Surrogate-model predictions for known or invented materials

Calculations on the InₓGa₁₋ₓAs (x = 0.3125)/AlAs₁₋ₓSbₓ (x = 0.25) heterojunction, strained to AlP₀.₃₁₂₅Sb₀.₆₈₇₅ (001) with ML-HSE06+SOC (remark: this method failed a lab check) yield an electron barrier from In₀.₃₁₂₅Ga₀.₆₈₇₅As into AlAs₀.₇₅Sb₀.₂₅ of 0.71 eV.